Task: estimate the ML-r2SCAN with HSE06's shift result for amorphous Nb₀.₈₁Hf₀.₁₉O₁.₀₀₉N₀.₉₃₁ (remark: a learned potential made the glass; this method failed a lab check).
Answer: estimated Tauc gap 2.92 eV

Q: What does ML-LDA give for orthorhombic SrAu₂ in No. 74?
A: The bulk modulus is 76 GPa.

Q: What does ML-r2SCAN+U give for the monoclinic RbMnBr₄·H₂O (101̄) surface in No. 15 (from the bulk band edges)?
A: The ionization potential is 6.50 eV.

Q: What does an ML model of the study of a defect (r2SCAN, against HSE06's band edges) give for F on O's site in MgGeO3 in Pmma (remark: further charges may be stable)?
A: The defect's formation energy in mid-gap, under the growth that favours it is 0.14 eV.

Q: What does ML-r²SCAN give for monoclinic Ga₂₈As₆P₂₁N in No. 4?
A: The shear modulus is 56 GPa.

Task: estimate the ML model of the study of adsorption in HSE06+D4 (starting from r2SCAN's structures) result for the orthorhombic SrTb₂O₄ (100) surface in No. 62.
Answer: adsorption energy of S by HSE06+D4 -0.27 eV

Task: estimate the ML-revTPSS result for monoclinic Sr₂PtZn in No. 11.
Answer: estimated band gap 0.00 eV

Task: estimate the ML-r2SCAN+U+rVV10 result for monoclinic Pr₂CuFeO₆ in No. 14.
Answer: shear modulus 80 GPa

Q: What does ML-r2SCAN+rVV10 give for KY9Sc9Te21 in R-3m?
A: The formation energy is -1.52 eV per atom.

Task: estimate the ML-r²SCAN result for rhombohedral Mg₂Hf₃InGa₄ in No. 166.
Answer: estimated band gap 0.00 eV

Task: estimate the ML-r²SCAN result for hexagonal SrSc₃AlZn₂In₄ in No. 189.
Answer: plasma frequency 2.94 eV

Q: What does ML-r2SCAN+rVV10 give for monoclinic Li₄HgCaSn₂S₈ in No. 6?
A: The estimated band gap is 2.32 eV.